Ca16H14K2N6O5 (C2) by ML-r2SCAN+rVV10 (remark: without LO-TO splitting) -> top zone-centre optical mode 2077 cm-1
Ca4 Ge7 Ir1 Pd6 Sc1 (R-3m, no. 166) by ML-r²SCAN (remark: without LO-TO splitting) -> top zone-centre optical mode 262 cm-1
S6 Se4 Ti3 V2 (I4/mmm, no. 139) by ML-r2SCAN+rVV10 (remark: without LO-TO splitting) -> top zone-centre optical mode 403 cm-1
Ba3Zn2Sn4 (C2/m) by ML-r²SCAN (remark: without LO-TO splitting) -> top zone-centre optical mode 186 cm-1